Please note that all values here are machine-learned estimates of the indicated method's results, not actual calculations or measurements. Some random noise has been added.

Based on ML-predicted HSE06, the pair binding energy for Na at an interstitial site immediately neighbouring one Ti atom in an interstitial position in Ge (Fd-3m) (remark: all defects neutral) is estimated at 1.09 eV.
For silicon containing one Y atom in place of a host Si atom and Cd on a host lattice site as nearest neighbours, the pair binding energy (energy of the isolated neutral defects minus that of the neutral pair) at the ML-predicted HSE06 level of theory is about 1.52 eV.
For a complex of the Mn_i defect and Hf substituting for Si at nearest-neighbour separation in SiGe, ordered as zinc blende (the real alloy is random) (remark: all defects neutral), the binding energy expected from ML-predicted HSE06 is 0.9 eV.
The predicted binding energy (cost of moving the two defects far apart, all species neutral) for SiGe containing Sc occupying one Si site and substitutional Mg on the Si site as nearest neighbours, using ML-predicted HSE06, is about 0.3 eV.
We report the ML-predicted HSE06 pair stabilization energy (energy saved by combining two neutral defects into a neutral complex) for one Li atom in place of a host Ge atom as a nearest neighbour of Be at a site normally held by Si in SiGe, ordered as zinc blende (the real alloy is random) as 1.4 eV.
Property: sequential binding energy (energy with which the preformed neutral cluster holds one further neutral interstitial); system: one Mn atom in an interstitial position bound to a vacancy decorated with two S on adjacent substitutional sites in Ge (Fd-3m); ML-predicted HSE06 value: 3.1 eV.
The short answer is that the ML-predicted HSE06 binding energy for a complex of the Be_Si substitutional defect and the P_Ge substitutional defect at nearest-neighbour separation in SiGe, ordered as zinc blende (the real alloy is random) (remark: all defects neutral) is 2.0 eV.
Estimated neutral-interstitial binding energy for an extra Co atom between lattice sites bound to a vacancy decorated with one B on adjacent substitutional sites in Ge (ML-predicted HSE06): 3.9 eV.
Note on Mn at an interstitial site in the first coordination shell of a single Mn interstitial in Si (Fd-3m) (remark: all defects neutral): pairwise binding energy with ML-predicted HSE06 is about 1.5 eV.
Density functional theory with ML-predicted HSE06 puts the neutral-state binding energy for an extra Ag atom between lattice sites and a single O interstitial in adjacent positions in the Ge (Fd-3m) lattice at 0.57 eV.
Entry for Ru at an interstitial site held at a monovacancy with three In substituted in its first shell in germanium: ML-predicted HSE06 trapping energy (energy released when the neutral cluster binds one more neutral interstitial) = about 1.76 eV.
For a system consisting of Ag occupying one Si site and one Sr atom in place of a host Si atom on neighbouring sites in SiGe (F-43m), the ML-predicted HSE06 association energy (energy released on pairing, with all species neutral) is about 0.7 eV.
